Neural-network predictions (not calculations):

Compound, Symmetry, Method, Remark, Result
CoSnS, Pmn21, ML-DFT-HSE06, -, predicted band-gap energy 0.00 eV
amorphous Te86Mo9Si5 oxide, -, ML-DFT-r2SCAN, a learned potential made the glass, low-frequency dielectric constant 23.3
amorphous As85Ta10Y5 oxynitride with 20% N, -, ML-DFT-HSE06, a learned potential made the glass, predicted electronic gap counting tail states 3.41 eV
"amorphous Zn–Mg–O (38.5 at.% Zn, 11.5 at.% Mg and 50 at.% O)", -, ML-r²SCAN+rVV10, a learned potential made the glass, density 4.90 g/cm^3